Wherever a method is named below, the value is a machine-learned estimate of what it would give, not a calculation or measurement. Some random noise has been added.

In ML-estimated r2SCAN, the dopant segregation energy (positive if the dopant prefers the semiconductor interior to every interface site) associated with S at a site normally held by Si at the boundary between Si(110) and a film of Gd3Si5 (remark: an idealized interface) is about -3.75 eV.
In the case of SiGe (F-43m) containing a single Au interstitial and a single Na interstitial as nearest neighbours, the binding energy (energy released when two neutral defects form a neutral pair) from ML-estimated HSE06 is about 1.5 eV.
The ML-estimated HSE06 result for the neutral complex binding energy of a vacancy left by a missing Ti atom next to the Sc_Sr substitutional defect in tetragonal SrTiO3 is about 3.8 eV.
Question: For a defect pair in GaN (P63mc) with a single Pd interstitial next to one Mo atom in place of a host Ga atom (remark: all defects neutral), what is the defect-defect binding energy in ML-estimated HSE06? Answer: about 1.9 eV.
With ML-estimated r2SCAN, the interfacial segregation energy for the Zn/Ge(001) interface with an extra Al atom between lattice sites (remark: an idealized interface) is -2.5 eV.
We report the ML-estimated HSE06 pairwise binding energy for an interstitial B atom with an interstitial Mo atom as its nearest neighbour in quartz-type GeO2 (remark: all defects neutral) as 1.23 eV.
What does ML-estimated HSE06 give for the neutral-pair binding energy (positive when the pair is more stable than its separate neutral parts) of the nearest-neighbour pair of the Hf interstitial and one Hf atom in an interstitial position in SiC (P63mc)? 2.51 eV.
For the impurity-modified work of separation for an overlayer of Os(0001) on C-ended tungsten carbide-type WC(0001) with Cl at 3.4 atoms per nm² at the buried interface (remark: this method has passed no lab check, and failed one on pairs that react), the ML-estimated r2SCAN+rVV10 value is about 2.0 J/m2.
In the case of the S_Si substitutional defect at the interface between Sr and Si(001) (remark: an idealized interface), the energy of segregation (dopant at the optimal interface site minus dopant in the semiconductor) from ML-estimated r2SCAN is -3.1 eV.
